Source of all values: a machine-learned model estimating the named method's output, not calculations or measurements. Some random noise has been added.

In ML-estimated r2SCAN, the segregation energy (energy change on moving the dopant from inside the semiconductor to its most stable interface site) associated with a substitutional C atom in the interfacial region of Au/Ge(110) (remark: an idealized interface) is about -0.69 eV.
Density functional theory with ML-estimated r2SCAN puts the energy of segregation (dopant at the optimal interface site minus dopant in the semiconductor) for V3Ge on SiGe(110) with the Mo interstitial at the interface (remark: an idealized interface) at -2.07 eV.
For the neutral-pair binding energy of substitutional Sc on the Si site and one Na atom in place of a host Si atom side by side in 4H-SiC, ML-estimated HSE06 yields about -0.04 eV.
Q: What is the ML-estimated r2SCAN bulk-to-interface transfer energy (dopant energy at the best interface site minus that in the semiconductor) for Ge occupying one Si site at the junction of ZrVSi and Si(001) (remark: an idealized interface)? A: about 0.0 eV.
In this work, the total neutral-cluster binding energy for a vacancy whose nearest neighbours include one N and three Mg in germanium at the ML-estimated HSE06 level is 3.84 eV.
Q: What is the ML-estimated HSE06 pair binding strength (energy by which the neutral pair lies below its separate neutral constituents) for a single Ni interstitial and an interstitial Hf atom side by side in SiGe, ordered as zinc blende (the real alloy is random)? A: 1.2 eV.
